Surrogate-model predictions

Nb4N5(001) (I4/m)/HfTe2(0001) (P-3m1) junction | ML-estimated r2SCAN+rVV10 | work of separation 0.87 J m-2
AgLaOS(001) (P4/nmm)/RbYS2(0001) (R-3m) junction | ML-estimated r2SCAN+rVV10 | work of separation 0.87 J m-2
TiS3(001) (P2_1/m)/CaNb2O4(011) (Pbcm) junction | ML-estimated r2SCAN+rVV10 | work of separation 1.32 J m-2
K(110)/C49-structured TiSi2(111) | ML-estimated r2SCAN+rVV10 (remark: this method has passed no lab check, and failed one on pairs that react) | work of separation 1.03 J m-2
Ti(0001)/TiN(110) | ML-estimated r2SCAN+rVV10 (remark: this method has passed no lab check, and failed one on pairs that react) | work of separation 4.6 J m-2
CdSnP2(110) (I-42d)/AlInAs2(100) (P-4m2) [zincblende (110)] junction | ML-estimated r2SCAN+rVV10 | work of separation 1.77 J m-2
Cr3Si(111) (Pm-3n)/Ti2AlN(0001) (P6_3/mmc) junction | ML-estimated r2SCAN+rVV10 | work of separation 4.86 J m-2
CrB(010) (Cmcm)/HfB2(0001) (P6/mmm) junction | ML-estimated r2SCAN+rVV10 | work of separation 5.59 J m-2
Pd(100) (Fm-3m)/Gd3BiO3(100) (C2/m) junction | ML-estimated r2SCAN+rVV10 (remark: this method failed a lab check: work of separation) | work of separation 2.78 J m-2
Ca(110) (Fm-3m)/TmOI(001) (P4/nmm) junction | ML-estimated r2SCAN+rVV10 (remark: this method failed a lab check: work of separation) | work of separation 0.86 J m-2
Hf2S(10-12) (P6_3/mmc)/Cu(111) (Fm-3m) junction | ML-estimated r2SCAN+rVV10 | work of separation 3.28 J m-2
HoTl(110) (Pm-3m)/Co2MnGa(100) (Fm-3m) junction | ML-estimated r2SCAN+rVV10 | work of separation 3.17 J m-2
YGe(010) (Cmcm)/BeO(10-10) (P6_3mc) junction | ML-estimated r2SCAN+rVV10 (remark: this method failed a lab check: work of separation) | work of separation 1.58 J m-2
TaN(11-20) (P-6m2)/CoSi2(110) (Fm-3m) junction | ML-estimated r2SCAN+rVV10 | work of separation 3.25 J m-2
Pmmn Cu3Sn(001) on I4/m Nb5Se4(110) | ML-estimated r2SCAN+rVV10 | work of separation 1.15 J m-2
NdMg2(111) (Fd-3m)/Cu3Al(100) (Pmmn) junction | ML-estimated r2SCAN+rVV10 | work of separation 2.4 J m-2